Output of a DFT surrogate for known or invented materials (not first-principles results):

ML-r2SCAN run on K3NaCe2O6 in Cm finished: effective mass (holes) = 7.0 m₀
ML-r2SCAN run on trigonal Cu1 Mn1 P2 Y1 in P3m1 finished: effective mass (holes) = 0.51 m₀
ML-r²SCAN+rVV10 run on monoclinic As6 P2 S9 Te3 Y16 in C2/m finished: effective mass (holes) = 0.57 m₀
ML-r²SCAN+U run on LaGa3Cr4O12 in Pm finished: effective mass (holes) = 6.4 m₀
ML-r2SCAN run on monoclinic As2Se5 (arsenic pentaselenide) in P21/c finished: effective mass (holes) = 1.78 m₀
ML-r²SCAN+rVV10 run on triclinic Br2 Ce1 S2 in P-1 finished: effective mass (holes) = 7.0 m₀
ML-r²SCAN+rVV10 run on orthorhombic Cr5 S8 Zn1 in Amm2 finished: effective mass (holes) = 1.96 m₀
ML-r2SCAN run on BaNaF6 in P-1 finished: effective mass (holes) = 9.1 m₀
ML-r2SCAN run on orthorhombic S6 Sc1 Y3 in Pnnm finished: effective mass (holes) = 0.72 m₀
ML-r²SCAN+rVV10 run on orthorhombic Al1 As1 Se3 Tl2 in Cmmm finished: effective mass (holes) = 0.44 m₀
ML-r²SCAN+U run on rhombohedral Mn3 Mo1 O6 in R3 finished: effective mass (holes) = 3.11 m₀
ML-r2SCAN run on cubic Ba1 F6 Th1 in Fm-3m finished: effective mass (holes) = 6.3 m₀